- Ti₃InN(100) on tetragonal HfO₂(001): ML-r2SCAN+rVV10 with HSE06 band edges (remark: this method failed a lab check) ΦBn 1.46 eV
- Ag(110)–1L Bi₂Te₃ interface: ML-r2SCAN+rVV10 work of adhesion W_adh for rigid separation 0.84 J/m2
- HgCdS (18.75% Hg)/GaAs heterojunction grown on GaAs(001): ML-HSE06+SOC (remark: this method failed a lab check) valence band step from GaAs to Hg₀.₁₈₇₅Cd₀.₈₁₂₅S -1.13 eV
- LaRu₂Co₂B (lanthanum ruthenium cobalt boride) (space group #2), cobalt–boron anti-site defect pair, charge: 0: ML-r2SCAN meta-GGA energy cost of swapping two nearby atoms 0.79 eV
- Ag2ZrCl6 (space group Fm-3m): ML-r2SCAN+rVV10 estimated Eg 2.78 eV
- amorphous In₂O₃-doped HfO₂ (6.4 mol% In₂O₃): ML-r2SCAN+rVV10 (remark: a learned potential made the glass) Young's modulus (Y) 146 GPa
- TlLuGeTe3 (space group P21/m): ML-r2SCAN+rVV10 estimated Eg 0.82 eV
- Pnnm OsAs2(101) on Cmc21 Rb2S3(010): ML-r2SCAN+rVV10 with HSE06 band edges valence band step from Rb₂S₃ to OsAs₂ 0.97 eV
- Sr₃Zr₃SiW₂₁Au₃ (space group #156): ML-r2SCAN meta-GGA estimated Eg 0.00 eV
- Zn₂V₂O₇(021)/ZnP₂(001) interface: ML-r2SCAN+rVV10 with HSE06 band edges valence band step from ZnP₂ to Zn₂V₂O₇ -2.45 eV
- Ge/Al₀.₇₅Ga₀.₂₅As₀.₂₅Sb₀.₇₅ heterojunction grown on GaAs(110): ML-HSE06+SOC (remark: this method failed a lab check) conduction band step from Ge to Al₀.₇₅Ga₀.₂₅As₀.₂₅Sb₀.₇₅ -0.17 eV
- ScIr₃B (scandium iridium boride) (space group #166): ML-r2SCAN meta-GGA ΔEf -0.68 eV per atom
- HoPrF₆ (holmium praseodymium fluoride) (space group #221): ML-r2SCAN0 (remark: without LO-TO splitting) maximum zone-center phonon frequency (no LO-TO splitting) 505 cm⁻¹
- NaCd₂AlTe₄ (sodium cadmium aluminum telluride) (space group #82), (102) face: ML-r2SCAN meta-GGA surface energy per unit area 0.29 J/m2
- TiTaB2 (space group Cmcm): ML-r2SCAN meta-GGA modulus of rigidity 211 GPa
- Y-Ni-Au compound Y₃NiAu (space group #12): ML-r2SCAN meta-GGA modulus of rigidity 20.1 GPa
- Sn3O4F4 (space group C2/c): ML-r2SCAN+rVV10 hole mass 5.7 m_e
- Ba5Al5Hg6 (space group P63/mcm): ML-r2SCAN+rVV10 (remark: without LO-TO splitting) maximum zone-center phonon frequency (no LO-TO splitting) 278 cm⁻¹
- CaScTi₂AgAu (space group #12): ML-PBEsol+SOC resistivity ρ at 300 K 94 μΩ·cm
- PtIn₂ deposited on 6H-SiC(0001): ML-r2SCAN with HSE06 band edges (remark: this method failed a lab check) ΦBn 1.30 eV
- BaW₂TeO₉ (space group #4), H interstitial: ML-HSE06 hybrid DFT (remark: further charges may be stable) (0/-) defect level above the top of the valence band 4.07 eV
- Zr₅As₄Te (space group #71), neutral Te monovacancy, Te-rich chemical potentials: ML-r2SCAN+rVV10 E_form 2.67 eV
- Sc4SiS2 (space group Cmmm): ML-r2SCAN meta-GGA resistivity ρ at 300 K 45.1 μΩ·cm
- NaAlSiO4 (space group Pnma): ML-r2SCAN meta-GGA ΔEf -2.96 eV per atom